Estimated by a model fitted to DFT

| formula | functional | remark | work of separation [J/m²] |
|---|---|---|---|
| cubic CdS(111)A with a Ta2Ni(110) overlayer | estimated r²SCAN+rVV10 | this method failed a lab check: work of separation | 2.92 |